# Neural-network predictions for possibly hypothetical materials (not calculations)

ML-DFT-r2SCAN run on silicon aluminum calcium oxynitride glass (Al/(Si+Al+Ca) = 0.26, Ca/(Si+Al+Ca) = 0.12, N/(N+O) = 0.66) (remark: a learned potential made the glass) finished: static dielectric constant = 9
ML-DFT-r2SCAN run on amorphous Zn59Ba41 oxide (remark: a learned potential made the glass) finished: static dielectric constant = 14
ML-DFT-r2SCAN run on In0.67Sn0.29Si0.04O1.665 glass (remark: a learned potential made the glass) finished: static dielectric constant = 15
ML-DFT-r2SCAN run on Ge0.14As0.11Sb0.18Se0.57 glass (remark: a learned potential made the glass) finished: static dielectric constant = 15
ML-DFT-r2SCAN run on amorphous Hf55Ni28Si9Al8 oxide (remark: a learned potential made the glass) finished: static dielectric constant = 15
ML-DFT-r2SCAN run on Si0.58Al0.2Zr0.19Ti0.03O1.9 glass (remark: a learned potential made the glass) finished: static dielectric constant = 6.6
ML-DFT-r2SCAN run on Hf0.34La0.34Zr0.32O1.83 glass (remark: a learned potential made the glass) finished: static dielectric constant = 23
ML-DFT-r2SCAN run on Sn0.59Hf0.24In0.17O1.915 glass (remark: a learned potential made the glass) finished: static dielectric constant = 16
ML-DFT-r2SCAN run on Ge0.52Sb0.07Te0.41 glass (remark: a learned potential made the glass) finished: static dielectric constant = 31
ML-DFT-r2SCAN run on amorphous Si93Na7 oxide (remark: a learned potential made the glass) finished: static dielectric constant = 4.2
ML-DFT-r2SCAN run on aluminum hafnium silicon oxynitride glass (Hf/(Al+Hf+Si) = 0.26, Si/(Al+Hf+Si) = 0.23, N/(N+O) = 0.43) (remark: a learned potential made the glass) finished: static dielectric constant = 12
ML-DFT-r2SCAN run on amorphous Ge31Nb16Te38Se15 (remark: a learned potential made the glass) finished: static dielectric constant = 22
ML-DFT-r2SCAN run on Ta0.14Si0.61As0.25 glass (remark: a learned potential made the glass) finished: static dielectric constant = 16
ML-DFT-r2SCAN run on Hf0.78Si0.11Y0.11O1.94 glass (remark: a learned potential made the glass) finished: static dielectric constant = 17
ML-DFT-r2SCAN run on Ge0.22As0.09Se0.69 glass (remark: a learned potential made the glass) finished: static dielectric constant = 8
ML-DFT-r2SCAN run on As0.05Te0.39Se0.56 glass (remark: a learned potential made the glass) finished: static dielectric constant = 21